At the ML-DD-r²SCANH with spin-orbit coupling level, Ga2NiSe3S [P1] shows a predicted band gap of 1.9 eV.

According to ML-HSE06, monoclinic VHgLiO4 [P21/m] has a predicted band gap of 3.9 eV.

According to ML-HSE06, orthorhombic In10Fe4MnCu5O25 [Amm2] has a predicted band gap of 1.3 eV.

At the ML-GW (G₀W₀@r²SCAN) level, tetragonal Cd3Mg9SrS13 [P4/nmm] shows a predicted band gap of 3.2 eV.

According to ML-GW (G₀W₀@r²SCAN), orthorhombic Bi3Al2K3 [Cmcm] has a predicted band gap of 1.1 eV.

According to ML-HSE06, CuGaTe4Cl4 [C2221] has a predicted band gap of 1.7 eV.

According to ML-DD-r²SCANH with spin-orbit coupling, Mg2HfTiN4 [R-3m] has a predicted band gap of 1.6 eV.

At the ML-HSE06 level, CaMn4O5 [I-4] shows a predicted band gap of 2.2 eV.

At the ML-GW (G₀W₀@r²SCAN) level, tetragonal Bi2SmO4I [P4/mmm] (remark: 4f levels left out) shows a predicted band gap of 2.5 eV.

At the ML-HSE06 level, SrTl4Se3S2 [P-1] shows a predicted band gap of 0.9 eV.

At the ML-DD-r²SCANH with spin-orbit coupling level, CuSnCl3 [R3c] shows a predicted band gap of 4.0 eV.

According to ML-HSE06+D3, tetragonal Ti2Ba3S7 [I4/mmm] has a predicted band gap of 0.6 eV.

According to ML-HSE06, orthorhombic MgPNS2 [Pna21] has a predicted band gap of 4.3 eV.

According to ML-HSE06, Na2NiTi2O6 [Pnnm] has a predicted band gap of 3.8 eV.

According to ML-HSE06, monoclinic Ga6PdRu [C2/m] has a predicted band gap of 0.0 eV.

According to ML-HSE06, rhombohedral Ba2AsAt [R-3m] has a predicted band gap of 1.8 eV.

According to ML-HSE06, trigonal ScBeCaPN4 [P31] has a predicted band gap of 4.0 eV.

According to ML-HSE06, triclinic Pb3Pt6Re4La10O42 [P-1] has a predicted band gap of 1.2 eV.

At the ML-HSE06 level, tetragonal Au4Ag2Cu2Y2S [P4mm] shows a predicted band gap of 0.0 eV.

At the ML-HSE06 level, Sc6Pt2S [P21/c] shows a predicted band gap of 0.0 eV.

According to ML-HSE06, tetragonal Al2SrSi2 [I4/mmm] has a predicted band gap of 0.0 eV.

According to ML-HSE06, trigonal GaScF6 [P-3m1] has a predicted band gap of 9.1 eV.

At the ML-HSEsol level, CsPb30Se30Br [R-3] shows a predicted band gap of 1.0 eV.

At the ML-HSE06 level, hexagonal Zr2N2Te [P63/mmc] shows a predicted band gap of 0.1 eV.

At the ML-DD-r²SCANH with spin-orbit coupling level, monoclinic Sc2O5C [P21/c] shows a predicted band gap of 7.4 eV.

At the ML-HSE06 level, monoclinic CuMn2TiSrBaO9 [Cm] shows a predicted band gap of 2.2 eV.

According to ML-GW (G₀W₀@r²SCAN), cubic SnMnF6 [Fm-3m] has a predicted band gap of 5.6 eV.

At the ML-HSE06 level, orthorhombic ZrGeSe3S [Cmc21] shows a predicted band gap of 1.2 eV.

At the ML-HSE06 level, Rb2Se2O5 [P1] shows a predicted band gap of 4.9 eV.

At the ML-HSE06 level, tetragonal Sn2Rh2Zr [P4/mbm] shows a predicted band gap of 0.0 eV.

According to ML-HSE06+D3, rhombohedral B15AsC16 [R3m] has a predicted band gap of 2.1 eV.

At the ML-HSE06 level, tetragonal CoY2O4 [P4/ncc] shows a predicted band gap of 3.5 eV.